Surrogate-model predictions

According to estimated r2SCAN+rVV10, hexagonal Ti$_2$GaC(0001) on cubic YIr$_2$(110) has a W$_{sep}$ of 4.92 J/m².

At the estimated r2SCAN+rVV10 level, orthorhombic Nb$_2$B$_3$(111) on B2 TiRe(100) shows a W$_{sep}$ of 5.04 J/m².

According to estimated r2SCAN+rVV10, orthorhombic Y$_4$C$_5$(010) on orthorhombic InGaN$_2$(010) [wurtzite (10-10)] (remark: this method failed a lab check: work of separation) has a W$_{sep}$ of 2.33 J/m².

According to estimated r2SCAN+rVV10, hexagonal NdGa$_2$(0001) on trigonal InSiTe$_3$(0001) (remark: this method failed a lab check: work of separation) has a W$_{sep}$ of 1.92 J/m².

According to estimated r2SCAN+rVV10, hexagonal BaAg$_5$(11$\bar{2}$1) on β-Ta$_2$N(10$\bar{1}$0) has a W$_{sep}$ of 2.32 J/m².

According to estimated r2SCAN+rVV10, P63/mcm Zr5Al3C(0001) on P63/mmc WS2(0001) (remark: this method failed a lab check: work of separation) has a W$_{sep}$ of 1.19 J/m².

According to estimated r2SCAN+rVV10, AuCu3-type TmIn$_3$(110) on hcp Er(10$\bar{1}$1) has a W$_{sep}$ of 2.54 J/m².

According to estimated r2SCAN+rVV10, Pb(111) deposited on CaCO$_3$(10$\bar{1}$4) (calcite type) (remark: this method failed a lab check: a work of adhesion's change between two substrates) has a W$_{sep}$ of 0.35 J/m².